# A fitted model's guesses for materials that may not exist

ML-r²SCAN shifted to the HSE06 gap predicts that Sc3ZnAlS7 (P63) has an E_onset (direct absorption, α = 10/μm) of 3.44 eV.

ML-r²SCAN predicts that intermetallic Mg₂Ir₃Zn₃ (Amm2) has a mean imaginary part of the interband dielectric function from 800 to 2500 nm of 39.2.

ML-r²SCAN+rVV10 with HSE06 band edges predicts that the cubic HfN (100)/4H-CdBr₂ (0001) [4H polytype] contact (remark: this method failed a lab check) has a barrier height ΦBp of 3.79 eV.

ML-r²SCAN gives strontium magnesium zinc germanide (Sr₂MgZn₃Ge₄) (P-4m2) an E_coh (SOC) of 2.92 eV per atom.

ML-r²SCAN gives CaLaAl2 (Amm2) an energy of the lowest-lying plasmon of 11.8 eV.

ML-r²SCAN+U predicts that the (22-1) facet of potassium lanthanum vanadium oxide (K₃La₂V₃O₁₂) (C2/c) has an estimated surface bandgap Eg of 3.46 eV.

ML-r²SCAN predicts that Sc5Ni4Hg (R-3m) has a density of states at the Fermi level of 0.68 per eV per atom.

ML-DD-r²SCANH with spin-orbit coupling predicts that SrNa2SiSe4 (I222) has a lowest direct band-to-band transition energy minus band gap in DD-r2SCANH of 0.000 eV.